Machine-learning estimates, not calculations

With ML-estimated r2SCAN+rVV10, we obtain for the AlTi4N3(0001)/silver(111) interface a work of separation (WoS) of 3.6 J/m^2. With ML-estimated r2SCAN+rVV10, we obtain for I4/m Ti5Se4(110) on Pbcn W2C(010) a work of separation (WoS) of 2.7 J/m^2. With ML-estimated r2SCAN+rVV10, we obtain for the Nb5B6(010)/antimony triiodide (10-11) interface (remark: this method failed a lab check: work of separation) a work of separation (WoS) of 2.4 J/m^2. Calculations on R-3m MoB2(10-11) on R-3m Bi2Se3(0001) with ML-estimated r2SCAN+rVV10 (remark: this method failed a lab check: work of separation) yield a work of separation (WoS) of 1.7 J/m^2. Calculations on the SrHg(110)/BaPd(010) interface with ML-estimated r2SCAN+rVV10 yield a work of separation (WoS) of 0.8 J/m^2. Calculations on Cmcm SrSn(001) on P63/mmc Mo2GaC(10-10) with ML-estimated r2SCAN+rVV10 yield a work of separation (WoS) of 1.2 J/m^2. Calculations on CuAu(101) on top of fluorite-structured calcium fluoride (110) with ML-estimated r2SCAN+rVV10 (remark: this method failed a lab check: a work of adhesion's change between two substrates) yield an interfacial cleavage energy of 0.5 J/m^2. With ML-estimated r2SCAN+rVV10, we obtain for the AlB2-type yttrium disilicide (10-10)/platinum manganese (001) interface a work of separation (WoS) of 4.1 J/m^2. Calculations on Pnma ZrPtGe(001) on R3c Ag3AsS3(11-20) with ML-estimated r2SCAN+rVV10 (remark: this method failed a lab check: work of separation) yield a work of separation (WoS) of 1.8 J/m^2. Calculations on the TaNi3(010)/ruthenium diboride (100) interface with ML-estimated r2SCAN+rVV10 yield a work of separation (WoS) of 5.3 J/m^2. With ML-estimated r2SCAN+rVV10, we obtain for the zirconium carbide (100)/titanium diantimonide (101) interface a work of separation (WoS) of 1.8 J/m^2. With ML-estimated r2SCAN+rVV10, we obtain for rhodium(111) on top of anti-CdI2-structured diniobium carbide (01−11) (remark: this method has passed no lab check, and failed one on pairs that react) an interfacial cleavage energy of 4.8 J/m^2. With ML-estimated r2SCAN+rVV10, we obtain for titanium(0001) on top of silicon carbide (10−10) (4H type) (remark: this method failed its lab check) an interfacial cleavage energy of 4.3 J/m^2. With ML-estimated r2SCAN+rVV10, we obtain for the zinc metagermanate (0001)/barium bromide (001) interface a work of separation (WoS) of 0.9 J/m^2. With ML-estimated r2SCAN+rVV10, we obtain for the hafnium dihydride (112)/GeAsSe(001) interface (remark: this method failed a lab check: work of separation) a work of separation (WoS) of 1.1 J/m^2. With ML-estimated r2SCAN+rVV10, we obtain for the iron platinum (001)/PdCu3(100) interface a work of separation (WoS) of 3.6 J/m^2. Calculations on I-4 Zr3Te(110) on Fm-3m Rb2S(110) with ML-estimated r2SCAN+rVV10 (remark: this method failed a lab check: work of separation) yield a work of separation (WoS) of 1.1 J/m^2. Calculations on the zinc fluoride (100)/tetragonal germanium dioxide (100) interface with ML-estimated r2SCAN+rVV10 yield a work of separation (WoS) of 0.3 J/m^2. With ML-estimated r2SCAN+rVV10, we obtain for Ba(110) on TaSi2(0001) (C40 structure) (remark: this method has passed no lab check, and failed one on pairs that react) an interfacial cleavage energy of 2 J/m^2. With ML-estimated r2SCAN+rVV10, we obtain for the titanium diboride (10-12)/niobium arsenide (001) interface a work of separation (WoS) of 4.1 J/m^2. With ML-estimated r2SCAN+rVV10, we obtain for Pm-3m CuAu3(111) on Pm-3m ScPd3(111) a work of separation (WoS) of 3.3 J/m^2. Calculations on the NdZn(100)/aluminum niobate (20-1) interface with ML-estimated r2SCAN+rVV10 (remark: this method failed a lab check: work of separation) yield a work of separation (WoS) of 2 J/m^2. Calculations on the hexagonal cobalt(0001)/PdCoO2(01-15) interface with ML-estimated r2SCAN+rVV10 yield a work of separation (WoS) of 2.4 J/m^2. Calculations on I4/mcm Fe2B(211) on Cmcm ZrGe2(010) with ML-estimated r2SCAN+rVV10 yield a work of separation (WoS) of 3.2 J/m^2.